Approximate values from a learned model for known or invented materials (not calculations).

With ML-r2SCAN, we obtain for Pt4AgBi [#216] a colour CIELAB (L*) of 82.

With ML-r2SCAN, we obtain for Y2Zr2Al3GaPd8 [#24] a colour CIELAB (L*) of 75.

Calculations on Sc3Co2 [#164] with ML-r2SCAN yield a colour CIELAB (L*) of 77.

Calculations on La2Ni4As2PN [#99] with ML-r2SCAN yield a colour CIELAB (L*) of 71.

With ML-r2SCAN, we obtain for Ta2WMn9 [#123] a colour CIELAB (L*) of 81.

Calculations on Ca4Ni3Sn8Te6 [#148] with ML-r2SCAN yield a colour CIELAB (L*) of 75.

Calculations on Y4PtZn [#216] with ML-r2SCAN yield a colour CIELAB (L*) of 80.

Calculations on Y3S3Al [#12] with ML-r2SCAN yield a colour CIELAB (L*) of 71.